Surrogate-model predictions

The Ag_Hf-Zn_Si pair in hafnon (HfSiO4) was studied in ML-estimated HSE06 (remark: shallow levels aren't counted), where its ε(-4/-5) above the valence band maximum equals 3.05 eV.
Within ML-predicted HSE06, a single W atom replacing Hf as a nearest neighbour of the Lu-on-Hf substitution in Hf0.5Zr0.5O2 in hafnia's polar orthorhombic form, with Hf and Zr in alternate (001) planes (remark: shallow levels aren't counted) is found to have a thermodynamic +1/0 level above the valence band of 3.23 eV.
Within surrogate HSE06, a complex of a silver atom occupying a zinc site and interstitial manganese in cubic ZnS (remark: shallow levels aren't counted) is found to have a transition level above valence band (+1/0) of 1.49 eV.
Within surrogate HSE06, an empty Zr lattice site and K substituting for Zr side by side in monoclinic ZrO2 (P21/c) (remark: shallow levels aren't counted) is found to have a transition level above valence band (-1/-3) of 1.99 eV.
The nearest-neighbour configuration of a single P atom replacing Al and the C_i defect in 2H-AlN was studied in ML-predicted HSE06 (remark: shallow levels aren't counted), where its E(+1/0) − E_VBM equals 2.39 eV.
Within ML-estimated HSE06, Mg at a site normally held by La adjacent to an interstitial K atom in hexagonal La2O3 (remark: shallow levels aren't counted) is found to have a transition level above valence band (0/-1) of 5.3 eV.
Within surrogate HSE06, C on Ge's site next to Sb on Ge's site in diamond-cubic Ge (remark: shallow levels aren't counted) is found to have a thermodynamic +1/0 level above the valence band of 0.64 eV.
Within ML-HSE06, In at a site normally held by C paired with interstitial O at nearest-neighbour distance in diamond (remark: shallow levels aren't counted) is found to have a transition level above valence band (-1/-3) of 4.79 eV.